Estimated by a model fitted to DFT

P63/mmc Re(0001) on F-43m ZnS(100) by ML-r2SCAN+rVV10 (remark: this method failed a lab check: work of separation) -> work of interfacial separation 2.55 J m⁻²